formula & symmetry & system & theory & remark & result \\
\hline
cubic germanium telluride (110) covered by sodium bromide (110), coincidence cell 3 & - & - & ML-r2SCAN+rVV10 & this method failed a lab check & ideal work of separation (W$_{sep}$) 0.33 J/m2 \\
Tl$_2$Ca$_2$O$_5$ & Ima2 & Ca vacancy migration, ion charge: 2, path: the easiest & ML-HSE06 on a learned potential's paths & - & activation barrier for hopping 1.20 eV \\